None of the values below was calculated or measured; each is a machine-learned estimate of what the named method would yield. Some random noise has been added.

In ML-estimated r2SCAN, the segregation energy associated with a substitutional Se atom sitting between the TaGe2 film and the Si(001) surface (remark: an idealized interface) is -2.03 eV.
The ML-estimated HSE06 data give the neutral complex binding energy for the 1NN complex of one Hf atom in place of a host Ge atom with one Ga atom in place of a host Ge atom in germanium as -0.1 eV.
Based on ML-estimated r2SCAN+rVV10, the work of separation (relaxed separated slabs minus the joined interface, per unit area, with the impurity on its preferred side) for the Au(001)/Pd2Si(0001) (Fe2P structure) boundary decorated with 8.3 atoms/nm² of C (remark: this method has passed no lab check, and failed one on pairs that react) is estimated at about 1.23 J/m2.
Result for Au(111) on rutile-type IrO2(110) with 1.07 ML of P between them (remark: not checked against measurements), ML-estimated r2SCAN level, separation energy per unit area (after relaxation, impurity kept on the side that minimizes the energy): about 0.9 J/m2.
ML-estimated r2SCAN puts the relaxed work of separation (cost per unit area of detaching the film, with the impurity on the more favourable face) for an interface holding a sheet density of 1.1e15 O atoms per cm² between Cu(111) and Co2Si-type Ni2Si(210) (remark: not checked against measurements) at about 1.1 J/m2.
Question: For an extra N atom between lattice sites as a nearest neighbour of Nb substituting for Si in SiGe, what is the pair dissociation energy (energy needed to split the neutral pair into isolated neutral defects) in ML-estimated HSE06? Answer: about 3.0 eV.
For a complex of the S_O substitutional defect and Sn at a site normally held by Ti at nearest-neighbour separation in anatase TiO2 (remark: all defects neutral), ML-estimated HSE06 gives the pairwise binding energy as 0.46 eV.
For a substitutional Ga atom at the SiGe(001) face beneath a layer of Sc (remark: an idealized interface), the ML-estimated r2SCAN segregation energy is -0.8 eV.
Within the ML-estimated r2SCAN+rVV10 approximation, the relaxed separation energy per unit area for anti-anatase-type Mo2N(001) coated with Cu(111), with an amount of B equivalent to 0.45 ML at the boundary (remark: this method has passed no lab check, and failed one on pairs that react) takes the value 3.19 J/m².
The ML-estimated r2SCAN functional places the segregation energy (negative when the best interface site is more stable than a site inside the semiconductor) for the B interstitial located at the Si3Ge(001)/amorphous Al2O3 boundary (remark: an idealized interface; a learned potential made the glass) at about -1.69 eV.
For a system consisting of the 1NN complex of W occupying one Ce site with the O vacancy in CeO2 (Fm-3m), the ML-estimated HSE06 pair dissociation energy (energy needed to split the neutral pair into isolated neutral defects) is 0.5 eV.
For the Cu_i defect located at the Si(110)/WN (WC type) boundary (remark: an idealized interface), the ML-estimated r2SCAN segregation energy (energy change on moving the dopant from inside the semiconductor to its most stable interface site) is -0.8 eV.
At the ML-estimated HSE06 level, the interstitial trapping energy (energy before capture minus energy after, neutral charge states throughout) for the defect in Si (Fd-3m) made by adding an extra Zn atom between lattice sites to a monovacancy with four Se substituted in its first shell is about 0.4 eV.
Here the binding energy for the nearest-neighbour pair of Na at an interstitial site and an interstitial Ti atom in β-Ga2O3 (remark: all defects neutral) is given by ML-estimated HSE06 as about -0.4 eV.
ML-estimated HSE06 predicts the neutral-state binding energy for a pair of adjacent defects in GaSb comprising one vanadium atom in an interstitial position and Al on the Ga sublattice to be about 0.5 eV.
For Co at a site normally held by Mo with N occupying one Se site as its nearest neighbour in monolayer MoSe2, the pair binding strength (energy by which the neutral pair lies below its separate neutral constituents) expected from ML-estimated HSE06 is about 0.91 eV.
If ML-estimated HSE06 is used for Br at a site normally held by O and Ti at a site normally held by In in adjacent positions in the bixbyite In2O3 lattice (remark: all defects neutral), the resulting binding energy is 0.2 eV.
In ML-estimated HSE06, the binding energy of the added interstitial associated with H at an interstitial site attached to a monovacancy with two C substituted in its first shell in silicon (remark: all defects neutral) is 3.27 eV.
